Calculated results with some random noise added

{"compound": "HfZrO4", "space_group": "Pc, #7", "system": "Ti_Hf–N_O center, ordered arrangement of the alloy atoms", "method": "approximate HSE06 hybrid DFT", "binding energy of the complex for neutral defects (positive means attraction) [eV]": 0.07}
{"compound": "m-HfO2", "system": "Sn_Hf–Ba_Hf center", "method": "approximate HSE06 hybrid DFT", "binding energy of the complex for (Ba_Hf–Sn_Hf)^{2-} formed from Ba_Hf^{2-} + Sn_Hf^{0} (positive means attraction) [eV]": 0.01}
{"compound": "zinc blende BN", "space_group": "F-43m, #216", "system": "migration of the K interstitial, charge state +1", "method": "approximate r2SCAN meta-GGA", "migration barrier for 3D diffusion [eV]": 1.35}
{"compound": "bixbyite Y2O3", "system": "N_O–Ca_Y center", "method": "approximate HSE06 hybrid DFT", "charge-state transition level (+/-) referenced to the VBM [eV]": 1.68}
{"compound": "baddeleyite (ZrO2)", "system": "F_i–Si_Zr center", "method": "approximate HSE06 hybrid DFT", "remark": "Si_Zr–F_i can rearrange into a lower defect; F_i can rearrange into a lower defect", "binding energy of the complex for EF = Ev + Eg/2 (positive means attraction) [eV]": 0.95}
{"compound": "ZrSiO4", "space_group": "I41/amd", "system": "F migration by the interstitial mechanism, zircon-type, charge +1", "method": "approximate HSE06 hybrid DFT", "remark": "At the highest saddle the closed shell isn't the lowest electronic state", "migration barrier along [0 1 0] [eV]": 1.94}
{"compound": "zinc blende InP", "space_group": "F-43m, #216", "system": "Sn_In–O_P center", "method": "approximate HSE06 hybrid DFT", "binding energy of the complex for (O_P–Sn_In)^{2+} formed from O_P^{+} + Sn_In^{+} (positive means attraction) [eV]": -0.78}
{"compound": "β-Si3N4", "space_group": "P63/m, #176", "system": "Si_N–Hf_Si center", "method": "approximate HSE06 hybrid DFT", "remark": "some electrons of Hf_Si–Si_N(-3) may be the host's own; some electrons of Hf_Si(-2) may be the host's own", "binding energy of the complex for (Hf_Si–Si_N)^{3-} formed from Hf_Si^{2-} + Si_N^{-} (positive means attraction) [eV]": -0.26}